Machine-learning estimates, not calculations

According to ML-HSE06, a Fe atom at an interstitial site beside N in place of one C atom in 4H-SiC has a binding energy (positive if they attract) (N_C(+1) + Fe_i(+1) → N_C–Fe_i(+2)) of -0.51 eV.